According to ML-DFT (r2SCAN), amorphous Si32Al30Sc21Ti17 oxide (remark: a learned potential made the glass) has a predicted gap with tail states of 3.28 eV.
At the ML-DFT (r2SCAN) level, Ag3W5 (space group Im-3m, #229) shows a formation energy of 0.26 eV/atom.